About these data: all values are estimated by a machine-learned model of the named method and are neither calculated nor measured. Some random noise has been added.

Applied to Al on the Ge site paired with Al on the Ge site in zinc blende GeSi (atomically ordered alloy), surrogate HSE gives the complex binding energy (positive means attraction) for neutral defects as about 0.2 eV.
Surrogate r²SCAN work of separation (relaxed, with the impurity staying on whichever surface gives the lower energy) for a film of Cu(111) on YF3(010) with a sheet density of 2.7e14 O atoms per cm² at the interface (remark: not checked against measurements): 0.28 J m-2.
In the case of a substitutional Ti dopant paired with a substitutional Ge dopant (Ti(Si)–Ge(Si)) in Si (elemental silicon), the E_bind (energy released on pairing) for neutral defects from surrogate HSE is 0.25 eV.
The table lists the surrogate r²SCAN segregation energy (final minus initial energy as the dopant leaves the semiconductor interior for the best interface site) for substitutional C at the plane of contact between IrO2 (rutile type) and Si(110) (remark: an idealized interface) as -1.22 eV.
With the surrogate HSE functional, the E_bind for neutral pair from neutral constituents (energy cost of separating the pair) for a complex of a Fe-for-Ge substitution and a B interstitial in zinc-blende GeSi (F-43m, No. 216, chemically ordered alloy) works out to 2.8 eV.
Result for Ta(110) on MoSi2(001) with 10.9 atoms of S per square nanometre between them (remark: this method has passed no lab check, and failed one on pairs that react), surrogate r2SCAN+rVV10 level, interfacial work of separation (both surfaces relaxed, impurity retained by the one that binds it more strongly): about 1.34 J m-2.
When interstitial Al adjacent to a substitutional Si dopant in diamond-cubic germanium (Fd-3m) is treated with surrogate HSE, the binding energy (neutral defects, energy cost of separating the pair) is about 0.52 eV.
Property: E_bind for neutral pair from neutral constituents (isolated defects minus complex); system: the complex formed by a fluorine interstitial and a vanadium interstitial in zincblende GeSi (an ordered alloy); surrogate HSE value: about 1.25 eV.
As for a film of NiAl(110) on TiC(110) with O at an areal density of 3.8 nm^-2 at the interface (remark: not checked against measurements), the work of separation (relaxed separated slabs minus the joined interface, per unit area, with the impurity on its preferred side) with surrogate r²SCAN comes out at 3.2 J m-2.
Checked the surrogate r²SCAN interface segregation energy (referenced to the dopant inside the semiconductor, negative if the best interface site attracts it) for PdSi on Si(110) with a single Mo interstitial at the interface (remark: an idealized interface) and got -1.6 eV.
We report the surrogate r²SCAN segregation energy for In on the Si sublattice at the Si(100) face beneath a layer of a-Y0.6B0.4O1.5 (remark: an idealized interface; a learned potential made the glass) as -0.3 eV.
Next is the dopant-decorated vacancy Al3V in diamond cubic Si (Fd-3m) with the Cl interstitial attached, where surrogate HSE puts the trap binding energy (last interstitial only, all species neutral, positive if trapped) at 5.2 eV.
